Estimated by a model fitted to DFT

Q: What does ML-predicted r²SCAN+rVV10 give for the MoC (112̄0) (P6̄m2)/ScNi₂ (110) (Fd3̄m) interface?
A: The work of separation is 4.5 J/m².

Q: What does ML-predicted r²SCAN+rVV10 give for the Sb (0001) (R3̄m)/Bi₂Te₂S (0001) (R3̄m) interface (remark: this method failed a lab check: work of separation)?
A: The work of separation is 0.39 J/m².

Q: What does ML-predicted r²SCAN+rVV10 give for P6/mmm YB2(10-10) on P-3m1 SiTe2(10-10)?
A: The work of separation is 2.79 J/m².

Task: estimate the ML-predicted r²SCAN+rVV10 result for P6/mmm TiB2(0001) on I4/mcm Hf2Ge(211).
Answer: work of separation 4.94 J/m²

Q: What does ML-predicted r²SCAN+rVV10 give for the BaNb₇O₉ (001) (P4/mmm)/VH₂ (111) (Fm3̄m) interface?
A: The work of separation is 0.99 J/m².

Task: estimate the ML-predicted r²SCAN+rVV10 result for P-62m Pd2Si(0001) on Fm-3m Pb(111).
Answer: work of separation 1.94 J/m²

Task: estimate the ML-predicted r²SCAN+rVV10 result for the HfTe₅ (010) (Cmcm)/NdPdBi (110) (F4̄3m) interface (remark: this method failed a lab check: work of separation).
Answer: work of separation 0.88 J/m²

Task: estimate the ML-predicted r²SCAN+rVV10 result for P-3m1 Sc2C(01-11) on Pm-3m HfIr3(100).
Answer: work of separation 4.4 J/m²